formula	space group	theory	longitudinal sound speed [km/s]
BaMoTcP2	I-4m2	ML-r²SCAN	4.83
Sc4CoAg	F-43m	ML-r²SCAN	4.79
LaYCuPt	Amm2	ML-r²SCAN	3.53
Y4MgRu3	P4/mmm	ML-r²SCAN	4.61